Predictions of a model fitted to DFT (not first-principles results)

Crystal; Symmetry; System; Theory; Remark; Result
C16Cl12FeN8; P-1; -; ML-r2SCAN+rVV10 and HSE06; -; electronic permittivity 3.06
Pt4SbSn3Sr2; P-4m2; (100)-oriented surface; ML-DFT (r2SCAN); -; surface energy 0.76 J/m2
Hf2N4PrZr; Imma; -; ML-DFT (r2SCAN); 4f levels left out; estimated band gap 0.00 eV
DyO4Pa; P4/mmm; Pa-site vacancy, in the growth that favours it most; ML-r2SCAN with HSE06 band edges; further charges may be stable; formation energy with Fermi level in mid gap 4.94 eV
amorphous In48Zn39Ni13 oxide; -; -; ML-r2SCAN+rVV10; a learned potential made the glass; formation energy -1.66 eV/atom
Al3CdCs2SnTe7; Pmm2; -; ML-r2SCAN+U and HSE06; -; static dielectric constant 11.2
Sc3Si5/4H-SiC(000-1) interface; -; -; ML-DFT (r2SCAN); -; interface energy 1.30 J/m²
Ga2Mn5Si22W7; P4/mmm; -; ML-DFT (r2SCAN); -; estimated band gap 0.00 eV
Ca6Se8Zr; Fm-3m; -; ML-DFT (r2SCAN); -; mean lattice thermal conductivity with one isotope of each element at 300 K by the Boltzmann equation in r2SCAN 4.5 W/(m K)
Sr2Rh12Sb7; P-6; -; ML-DFT (r2SCAN); -; plasma frequency 1.98 eV
In0.0625Al0.6875Ga0.25Sb/In0.5Al0.5As0.5Sb0.5 heterojunction (substrate: GaSb(110)); -; -; ML-HSE06 with spin–orbit coupling; this method failed a lab check; electron barrier from the first layer into the second -0.52 eV
NbC(100)–1L-SnO interface; -; -; ML-r2SCAN+rVV10 with HSE06 band edges; this method failed a lab check; electron barrier 1.34 eV
a-TiO2–La2O3–SiO2–HfO2 (50 mol% TiO2, 16.3 mol% La2O3, 22.1 mol% SiO2, 11.6 mol% HfO2); -; -; ML-r2SCAN with HSE06's shift; "a learned potential made the glass; this method failed a lab check"; estimated Tauc gap 4.43 eV
Ga(010) on top of MgWO4(010); -; -; ML-r2SCAN+rVV10 with HSE06 band edges; -; electron barrier 0.85 eV
BaF7Sb; P-1; -; ML-DFT (r2SCAN); without LO-TO splitting; highest zone-center phonon 655 cm-1
N4SrTa2; Cc; -; ML-DFT (r2SCAN); -; shear modulus 24.0 GPa
As2K4O5; P-1; -; ML-r2SCAN+rVV10; -; estimated band gap 3.73 eV
CuGaCr4Te8; F-43m; -; ML-hybrid DFT (HSE06); -; estimated band gap 0.05 eV
amorphous Ge31Si15S34Te20; -; -; ML-r2SCAN+D3; a learned potential made the glass; formation energy -0.21 eV/atom
Ge32Sb14Te54 glass; -; -; ML-r2SCAN+rVV10; a learned potential made the glass; Young's modulus 25.1 GPa
Ca6P2Pt; P-62m; (10-10)-oriented surface; ML-r2SCAN+rVV10; -; work function 2.66 eV
C13H24OS2; P21; -; ML-DFT (r2SCAN); -; hole mass 13.2 m_e
amorphous Al51B30Si19 oxide; -; -; ML-r2SCAN+rVV10; a learned potential made the glass; Young's modulus 87 GPa
SiO2/HfO2 (amorphous, oxide dipole layer with Lu/Mo = 75/25); -; -; ML-DFT (r2SCAN); "a learned potential made the glass; this method failed a lab check; the HfO2 is largely crystalline"; threshold shift -0.153 V